According to ML-DFT-r2SCAN, NbRbO2 in #194 has a low-frequency dielectric constant of 12.2.
According to ML-DFT-r2SCAN, CdSr2O3 in #15 has a low-frequency dielectric constant of 17.2.
According to ML-DFT-r2SCAN, PdF2 in #61 has a low-frequency dielectric constant of 5.63.
At the ML-r2SCANh level, SnCa2ZnP4 in #82 shows a low-frequency dielectric constant of 17.2.